At the ML-DFT (r2SCAN) level, monoclinic Ba₂PuVTe₆ (C2/m) shows an energy of formation of -1.3 eV/atom.

At the ML-DFT (r2SCAN) level, the (110) surface of Sr2ScRhO6 (Fm-3m) shows a work function of 5.2 eV.

At the ML-DFT (r2SCAN) level, the AlGaN₂(0001)/ZrGe interface shows an interface energy of 1.0 J/m².

At the ML-r2SCAN+rVV10 level, monoclinic CaHAsO₄·2H₂O (Cc) shows an estimated band gap of 5.1 eV.

According to ML-RPBE, trigonal Zr₂TiZn₃(011̄1) (P3̄m1) has an adsorption energy of N by RPBE of -2.3 eV.

At the ML-r2SCAN+rVV10 level, amorphous In60Si35Lu5 oxide (remark: a learned potential made the glass) shows a density of 5.5 g/cm³.

According to ML-r2SCAN with HSE06's shift, amorphous La₀.₄₈Hf₀.₄₃Al₀.₀₉O₁.₇₁ (remark: a learned potential made the glass; this method failed a lab check) has an estimated Tauc gap of 5.5 eV.

According to ML-DFT (r2SCAN), orthorhombic LiZn₂AlTe₄(110) (Pmn2₁) has an ionization energy of 5.6 eV.

According to ML-DFT (r2SCAN), NaTh2N3 (P63/mmc) has a hole mass of 1.3 m_e.

According to ML-DFT (r2SCAN), tetragonal La₂Zn₃AlGa₄ (P4̄m2) has an energy of formation of -0.6 eV/atom.

At the ML-r2SCAN+rVV10 with HSE06 band edges level, S at the Se position (S_Se) in hexagonal InSe (P6₃/mmc) (at the chemical potential limit most favorable to the defect) (remark: further charges may be stable) shows a formation energy with Fermi level in mid gap of 0.1 eV.

At the ML-r2SCAN+rVV10 level, monoclinic AsSeS (P2₁/c) shows a shear modulus of 9 GPa.

At the ML-r2SCAN+rVV10 with HSE06 band edges level, Mo(110)/1L-PtTe₂ (remark: this method failed a lab check) shows an electron barrier of 1.0 eV.

At the ML-r2SCAN+rVV10 with HSE06 band edges level, Fm-3m TiC(100) on P-4m2 InGaSb2(001) [zincblende (100)] (remark: this method failed a lab check) shows an electron barrier of 0.3 eV.

At the ML-DFT (r2SCAN) level, hexagonal Mg₂Zn₃AgOs₂ (P6₃mc) shows a plasma frequency of 3.9 eV.

According to ML-r2SCAN with HSE06's shift, amorphous In₀.₈₃Ta₀.₁₇Ox (remark: a learned potential made the glass; this method failed a lab check) has an estimated Tauc gap of 2.8 eV.

At the ML-r2SCAN+rVV10 level, amorphous B36Si36H14C14 at 1.909 g/cm³ (remark: a learned potential made the glass) shows a formation energy of 0.3 eV/atom.

According to ML-r2SCAN+rVV10, hexagonal Li₃Se₄ (P6̄m2) has a plasma frequency of 4.8 eV.

According to ML-HSE06 + SOC, the InGaAs (56.25% In)/InGaP (68.75% In) heterojunction, (001) orientation, at the in-plane lattice constant of In₀.₃₇₅Al₀.₆₂₅As (remark: this method failed a lab check) has a hole barrier from the first layer into the second of 0.4 eV.

At the ML-r2SCAN+rVV10 level, C2/m TaSb2(20-1) on P4/nmm AgLaOS(001) (remark: this method failed a lab check) shows a work of separation of 1.1 J/m².

According to ML-r2SCAN+rVV10, orthorhombic YMo₄N₅(011) (Pmma) has a surface energy of 2.4 J/m2.

At the ML-DFT (r2SCAN) level, a dilute Mo solute in Hf (P63/mmc) shows a heat of solution from its element of 1.2 eV.

At the ML-DFT (r2SCAN) level, orthorhombic As₂OS₂ (Ibam) shows an energy of formation of -0.4 eV/atom.

According to ML-r2SCAN, quasi-harmonic to first order, GaAl2Ta3O12 (C2) has a mean linear thermal expansion at 300 K by r2SCAN of 4 10⁻⁶/K.

At the ML-DFT (r2SCAN) level, tetragonal Ba₂Li₃In₃PdSe₉ (P4₂/mmc) shows a bulk modulus of 34 GPa.

At the ML-r2SCAN+rVV10 with HSE06 band edges level, PdCoO₂(011̄5) [R3̄m]/InSe(0001) [P6̄m2] (remark: this method failed a lab check) shows an electron barrier of 0.0 eV.

At the ML-DFT (r2SCAN) level, orthorhombic V₃Zn₅Ag₃IrRu₄ (Pmmm) shows an energy of formation of -0.2 eV/atom.

At the ML-DFT (r2SCAN) level, monoclinic Mo₆AsS₃ (P2₁/m) shows a plasma frequency of 2.5 eV.

According to ML-RPBE, cubic V₃Fe₄Zn(110) (Im3̄m) has an adsorption energy of N by RPBE of -1.8 eV.

At the ML-HSE06 + SOC level, the AlAsP (50% P)/ZnSSe (37.5% Se) heterojunction, (001) orientation, at the in-plane lattice constant of In₀.₃₁₂₅Ga₀.₆₈₇₅As (remark: this method failed a lab check) shows a hole barrier from the first layer into the second of 0.5 eV.

According to ML-DFT (r2SCAN), AlTaWO7 (Cc) has a bulk modulus of 148 GPa.

According to ML-r2SCAN+rVV10, orthorhombic K₄TlBr₅ (Immm) has a mean electron mass of 0.7 m_e.